crystal	space group	method	estimated band gap [eV]
monoclinic Mg2NpCeN4	No. 10	ML-hybrid DFT (HSE06)	1.54